Crystal & Space group & Case & Method & Remark & Result \\
\hline
SrB12H12 (strontium closo-dodecaborate) & #159 & - & ML-r2SCAN & - & static dielectric constant ε0 4.62 \\
barium calcium silicide (BaCaSi) & #62 & - & ML-r2SCAN & - & estimated Eg 0.48 eV \\
Im-3m Cr(110)/P6_3/mmc AlTi4N3(0001) interface & - & - & ML-r²SCAN+rVV10 & this method failed a lab check & interfacial work of separation 5.04 J/m^2 \\
C23H28P2O5 & C2 & - & ML-r²SCAN+rVV10 & - & estimated Eg 4.09 eV \\
film of P6/mmm LaZn5(0001) on P6_3/m Si3N4(10-10) & - & - & ML-r²SCAN+rVV10 with HSE06 band edges & this method failed a lab check & n-type Schottky barrier 3.59 eV \\
LiAlO2 (lithium metaaluminate) & #166 & - & ML-r2SCAN & - & incompressibility 156 GPa \\
Nb(110) on ZrSiO4(101) (zircon structure) & - & - & ML-r²SCAN+rVV10 with HSE06 band edges & - & n-type Schottky barrier 2.02 eV \\
beryllium mercury zinc phosphide (Be4HgZnP4) & #115 & (102) slab & ML-r2SCAN & - & γ_surf 0.56 J/m^2 \\